Machine-learning estimates, not calculations

At the ML-DFT-r2SCAN level, In migration by the vacancy mechanism in TiC in Fm-3m (rock-salt, on C's site, paired with a vacancy of C) shows a migration barrier of 5.36 eV.
At the surrogate DFT-HSE06 level, As_i diffusion in ordered ferroelectric HZO (+3 charge state) shows a migration barrier of 2.07 eV.
At the surrogate DFT-r2SCAN level, V_Sc-mediated Mn_Sc diffusion in bixbyite scandia (-4 charge state) shows a migration barrier of 2.25 eV.
According to ML-estimated DFT-r2SCAN, Ba migration by the vacancy mechanism in SiC in P63mc (4H, on Si's site, paired with a vacancy of Si, charge +2) has a migration barrier of 4.98 eV.
According to ML-predicted DFT-r2SCAN, W migration by the vacancy mechanism in ZnS in F-43m (zinc-blende, on Zn's site, paired with a vacancy of Zn, charge -1) has a migration barrier of 1.92 eV.
At the surrogate DFT-r2SCAN level, V_Al-mediated Li_Al diffusion in θ-aluminum oxide (-5 charge state) shows a migration barrier of 2.24 eV.
At the surrogate DFT-r2SCAN level, S_i diffusion in tetragonal stannous oxide (-2 charge state) shows a migration barrier of 0.57 eV.
According to estimated DFT-HSE06, La_i diffusion in rhombohedral yttrium oxyfluoride (+3 charge state) has a migration barrier of 2.31 eV.
At the ML-predicted DFT-r2SCAN level, W_i diffusion in ordered zinc-blende InGaAs2 (+2 charge state) shows a migration barrier of 0.98 eV.
At the estimated DFT-r2SCAN level, vanadium migration by the interstitial mechanism in Y2O3 in Ia-3 (bixbyite, charge +3) shows a migration barrier of 1.96 eV.
At the ML-estimated DFT-r2SCAN level, W_i diffusion in zinc-blende indium(III) phosphide (+4 charge state) shows a migration barrier of 1.98 eV.
At the ML-estimated DFT-r2SCAN level, Mo_i diffusion in diamond-cubic germanium (+2 charge state) shows a migration barrier of 1.17 eV.